A fitted model's guesses for real and hypothetical materials:

Calculations on amorphous Si74B26 oxynitride with 23% N with ML-r2SCAN+rVV10 (remark: a learned potential made the glass) yield a tensile modulus of 81 GPa.